Estimated by a model fitted to DFT

surrogate r2SCAN+rVV10 gives cubic TiW (111) [bcc (111)] grown on cubic ZrRu (110) a work per unit area to separate the interface into two free surfaces of 3.82 J/m². surrogate r2SCAN+rVV10 gives cubic Pt (111) grown on tetragonal Pd₄S (110) a work per unit area to separate the interface into two free surfaces of 3.47 J/m². surrogate r2SCAN+rVV10 predicts that cubic Co (110) grown on orthorhombic CrB₄ (001) has a work per unit area to separate the interface into two free surfaces of 4.18 J/m². surrogate r2SCAN+rVV10 gives orthorhombic ScAlO₃ (100) grown on monoclinic LiTa₃O₈ (110) a work per unit area to separate the interface into two free surfaces of 1.74 J/m². surrogate r2SCAN+rVV10 gives tetragonal Mo₅Si₃ (100) grown on cubic LaBi (100) a work per unit area to separate the interface into two free surfaces of 2.12 J/m². surrogate r2SCAN+rVV10 predicts that P3112 V6C5(0001) on P41212 SiO2(101) (remark: this method failed a lab check: work of separation) has a work per unit area to separate the interface into two free surfaces of 2.89 J/m². surrogate r2SCAN+rVV10 gives rhombohedral Bi₂Se₃ (0001) grown on tetragonal Cu₂CdGeTe₄ (110) a work per unit area to separate the interface into two free surfaces of 0.29 J/m². surrogate r2SCAN+rVV10 predicts that rhombohedral PtTe (0001) grown on orthorhombic AgCuS (001) (remark: this method failed a lab check: work of separation) has a work per unit area to separate the interface into two free surfaces of 0.7 J/m².